Surrogate-model predictions

monoclinic HfO2 [P21/c], Fe_{Hf}-Na_{Hf} pair
functional: estimated HSE06 hybrid DFT
remark: shallow levels aren't counted
(-4/-5) CTL above the VBM: 4.2 eV